Estimated by a model fitted to DFT

[surrogate HSE06] wurtzite GaN, nitrogen-site chlorine complexed with gallium-site scandium: binding energy (positive if they attract) (Cl_N(0) + Sc_Ga(0) → Cl_N–Sc_Ga(0)) = 0.26 eV
[ML-HSE06] 4H-SiC, carbon vacancy complexed with an interstitial fluorine atom: binding energy (positive if they attract) (v_C(+2) + F_i(-1) → v_C–F_i(+1)) = 2.82 eV